# ML estimates for known or invented materials

Calculations on Si0.03125Ge0.96875/Al0.8125Ga0.1875As0.125P0.875 on Ge(110) with ML-HSE06 + SOC yield an estimated bandgap of Al0.8125Ga0.1875As0.125P0.875 of 2.0 eV.
Calculations on In0.4375Al0.5625As0.5Sb0.5/In0.8125Al0.125Ga0.0625As on In0.125Al0.875Sb(001) with ML-HSE06 + SOC yield an estimated bandgap of In0.8125Al0.125Ga0.0625As of 0.30 eV.
With ML-HSE06 + SOC, we obtain for Si0.75Ge0.25/Si0.625Ge0.375 on Si0.5Ge0.5(001) an estimated bandgap of Si0.625Ge0.375 of 0.9 eV.
With ML-HSE06 + SOC, we obtain for the interface of In0.0625Al0.9375As0.5P0.5 with In0.125Al0.5625Ga0.3125As0.625P0.375 on Ge(110) an estimated bandgap of In0.125Al0.5625Ga0.3125As0.625P0.375 of 2.0 eV.